# Machine-learning estimates (not calculations)

[ML-r2SCAN with HSE06 band edges] C₈H₆O₅Zn (space group P2₁, No. 4), oxygen-site fluorine (remark: further charges may be stable): ε(+1/0) − E_v = 2.89 eV
[ML-r2SCAN with HSE06 band edges] CaO₃S (space group P6₃, No. 173), oxygen vacancy (remark: further charges may be stable): ε(+1/0) − E_v = 2.19 eV